ZnF2 (space group Fm-3m), (110) surface by ML-r²SCAN => ionisation energy 8.51 eV
La7LuAs8Se16O8 (space group P4/nmm, #129) by ML-r²SCAN+rVV10 => conduction-band effective mass 0.210 m_0
MgMnTi2O6 (space group R3), neutral O vacancy, O-rich by ML-r²SCAN+U => defect formation enthalpy ΔHf 6.23 eV
Ti4Hf2O (space group Fd-3m, #227) by ML-r²SCAN => direction-averaged coefficient of linear thermal expansion (CLTE) at 300 K 7.4 ×10⁻⁶ K⁻¹
BaRhIn (space group P21/c), (10-1) surface by ML-RPBE => O adsorption energy (RPBE) -0.54 eV
a-SiO2/a-HfO2 (oxide layer: 50% Lu + 50% Zr) by ML-r²SCAN (remark: a learned potential made the glass; this method failed a lab check; the HfO2 is largely crystalline) => threshold voltage shift ΔVth -0.143 V
Cd3BeTe4(210) slab (space group P-43m, #215) by ML-r²SCAN => surface energy per unit area 0.43 J/m²
CsNiPb4 (space group I4/mcm) by ML-r²SCAN => Drude plasma energy ħΩ_p 2.89 eV
a-Si0.79Zn0.21O1.583N0.138 by ML-r²SCAN (remark: a learned potential made the glass) => εs 5.34
Mg3AlAs(100) slab (space group Pm-3m, #221) by an ML model of the study of adsorption in HSE06+D4 (starting from r²SCAN's structures) => HSE06+D4 adsorption energy of oxygen -1.97 eV
AgCrBr4 (space group P2/m) by ML-r²SCAN+U+rVV10 => G 11.1 GPa
a-(WO3)0.73(BaO)0.27 by ML-r²SCAN+rVV10 (remark: a learned potential made the glass) => E 33.7 GPa
Ca7Sb3O2(101) slab (space group I4/mmm, #139) by ML-r²SCAN+rVV10 => work function 2.76 eV
Ho4Mg6Cu2Ni5 (space group Pccm), (001) surface by ML-r²SCAN => work function 3.34 eV
Fm-3m NaCl(110) grown on Cm ScAl3N4(010) [wurtzite (11-20)] by ML-r²SCAN+rVV10 (remark: this method failed a lab check) => ideal work of separation (W_sep) 0.71 J/m²
amorphous Mo47Zr46Co7 by ML-r²SCAN (remark: a learned potential made the glass) => dens. 8.08 g/cm³